Ge with a Si0.7Sr0.3O1.7 overlayer was studied in ML-r²SCAN with hybrid band edges (remark: a learned potential made the glass; this method failed a lab check), where its electron barrier equals 3.6 eV.
SiGe with a B2O3 overlayer was studied in ML-r²SCAN with hybrid band edges (remark: a learned potential made the glass; this method failed a lab check), where its electron barrier equals 4.2 eV.